Within ML-DFT (r2SCAN), largely disordered RuSc on amorphous HfO2 (remark: a learned potential made the glass) is found to have a unrelaxed work of separation of 4.4 J/m².
Within ML-DFT (r2SCAN), the Lu₃Au/amorphous Al₂O₃ interface (remark: a learned potential made the glass) is found to have a unrelaxed work of separation of 3.8 J/m².
Within ML-DFT (r2SCAN), the Ga₃Ba/amorphous Al₂O₃ interface (remark: a learned potential made the glass) is found to have a unrelaxed work of separation of 1.3 J/m².
Within ML-DFT (r2SCAN), the crystalline Mo₃AlC₄/amorphous SiO₂ interface (remark: a learned potential made the glass) is found to have a unrelaxed work of separation of 0.9 J/m².
the crystalline Tc/amorphous HfSiO₄ interface was studied in ML-DFT (r2SCAN) (remark: a learned potential made the glass), where its unrelaxed work of separation equals 1.4 J/m².
the largely disordered HfPb/amorphous Al₂O₃ interface was studied in ML-DFT (r2SCAN) (remark: a learned potential made the glass), where its unrelaxed work of separation equals 1.5 J/m².
Within ML-DFT (r2SCAN), the Al₃Au/amorphous ZrO₂ interface (remark: a learned potential made the glass) is found to have a unrelaxed work of separation of 2.2 J/m².
Be3Nb on amorphous ZrO2 was studied in ML-DFT (r2SCAN) (remark: a learned potential made the glass), where its unrelaxed work of separation equals 3.4 J/m².
the largely disordered AuTi/amorphous Al₂O₃ interface, with 4.5 interfacial O atoms per nm² was studied in ML-DFT (r2SCAN) (remark: a learned potential made the glass), where its unrelaxed work of separation equals 2.7 J/m².
Within ML-DFT (r2SCAN), Ni3Sr on amorphous Al2O3 (remark: a learned potential made the glass) is found to have a unrelaxed work of separation of 1.8 J/m².
Sn3Hf on amorphous HfO2 was studied in ML-DFT (r2SCAN) (remark: a learned potential made the glass), where its unrelaxed work of separation equals 1.1 J/m².
the crystalline W₃MoN₄/amorphous Al₂O₃ interface, with 2 interfacial O atoms per nm² was studied in ML-DFT (r2SCAN) (remark: a learned potential made the glass), where its unrelaxed work of separation equals 2.3 J/m².
Within ML-DFT (r2SCAN), largely disordered LuNb on amorphous Al2O3 with 2 O/nm² between them (remark: a learned potential made the glass) is found to have a unrelaxed work of separation of 4.1 J/m².
the FeTi/amorphous Al₂O₃ interface, with 4.5 interfacial O atoms per nm² was studied in ML-DFT (r2SCAN) (remark: a learned potential made the glass), where its unrelaxed work of separation equals 3.0 J/m².
the crystalline Zn₃Ru/amorphous HfO₂ interface, with 7 interfacial O atoms per nm² was studied in ML-DFT (r2SCAN) (remark: a learned potential made the glass), where its unrelaxed work of separation equals 3.1 J/m².
Within ML-DFT (r2SCAN), the Ti₃V/amorphous Al₂O₃ interface (remark: a learned potential made the glass) is found to have a unrelaxed work of separation of 4.1 J/m².
Within ML-DFT (r2SCAN), Ca3Ir on amorphous Al2O3 (remark: a learned potential made the glass) is found to have a unrelaxed work of separation of 2.4 J/m².
Within ML-DFT (r2SCAN), RhBa on amorphous ZrO2 (remark: a learned potential made the glass) is found to have a unrelaxed work of separation of 2.2 J/m².
the SbTa/amorphous SiO₂ interface was studied in ML-DFT (r2SCAN) (remark: a learned potential made the glass), where its unrelaxed work of separation equals 0.1 J/m².
the CaSi/amorphous ZrO₂ interface, with 4.5 interfacial O atoms per nm² was studied in ML-DFT (r2SCAN) (remark: a learned potential made the glass), where its unrelaxed work of separation equals 3.2 J/m².
crystalline Hf3Nb on amorphous SiO2 was studied in ML-DFT (r2SCAN) (remark: a learned potential made the glass), where its unrelaxed work of separation equals 3.4 J/m².
crystalline Ta3ZrC4 on amorphous ZrO2 with 2 O/nm² between them was studied in ML-DFT (r2SCAN) (remark: a learned potential made the glass), where its unrelaxed work of separation equals 4.0 J/m².
the largely disordered Au₃Ca/amorphous ZrO₂ interface, with 2 interfacial O atoms per nm² was studied in ML-DFT (r2SCAN) (remark: a learned potential made the glass), where its unrelaxed work of separation equals 2.7 J/m².
Within ML-DFT (r2SCAN), the Sb₃Tc/amorphous ZrO₂ interface (remark: a learned potential made the glass) is found to have a unrelaxed work of separation of 0.2 J/m².